Surrogate-model predictions

With surrogate r2SCAN, we obtain for N_O–V_O pair with charge -1 in wurtzite ZnO a migration enthalpy of 2.69 eV.

With estimated HSE06, we obtain for an As atom occupying an In site paired with a Cd_In substitution in zinc-blende InP (F-43m) (remark: shallow levels aren't counted) a thermodynamic charge transition level (0/-1) from the valence band of 1.18 eV.

With ML-HSE06, we obtain for a nearest-neighbor pair of a Cu interstitial and N in place of one O atom in β-Ga2O3 an energy gain upon N_O(0) + Cu_i(+1) → N_O–Cu_i(+1) of 0.75 eV.

Calculations on Ni on the B site paired with a F interstitial in cubic BAs (F-43m) with ML-HSE06 yield a binding energy of the pair in charge state 0 of 1.05 eV.

With ML-estimated HSE06, we obtain for vanadium (V, which isn't a vacancy) on Si's site next to interstitial K in 4H-SiC (P63mc) an Eb for (vanadium_Si-K_i)⁰ from vanadium_Si⁻ + K_i⁺ (positive = bound) of 0.96 eV.

Calculations on the Be_Ga-O_i complex in hexagonal GaN with surrogate HSE06 yield a binding energy (positive if they attract) (Fermi level at the conduction band's bottom) of -0.44 eV.

Calculations on Te in place of one O atom paired with a F interstitial in polar orthorhombic HfO2 with ML-estimated HSE06 yield a binding energy with the Fermi level at the host's own trapped hole's level of 0.93 eV.

With ML-estimated HSE06, we obtain for a Be atom occupying a Cu site paired with a W atom occupying a Cu site in cuprite (Cu2O) (remark: shallow levels aren't counted) a +1/0 level, VBM-referenced of 1.29 eV.

Calculations on interstitial Cr directly beside Si on the Be sublattice in wurtzite BeO with ML-estimated HSE06 yield a complex binding energy for total charge +4 of -2.54 eV.

With ML-estimated HSE06, we obtain for N substituting for O immediately neighbouring Ca substituting for In in bixbyite In2O3 a binding energy for all-neutral constituents of 1.44 eV.

With estimated HSE06, we obtain for Ba on Ge's site next to In on Ge's site in rutile GeO2 a binding energy for E_F pinned at the valence band's top of 0.66 eV.

Calculations on a complex of silver replacing a silicon atom and a P_Si substitution in zinc-blende SiGe (an ordered alloy) with surrogate HSE06 (remark: shallow levels aren't counted) yield a transition level above valence band (+1/0) of 0.15 eV.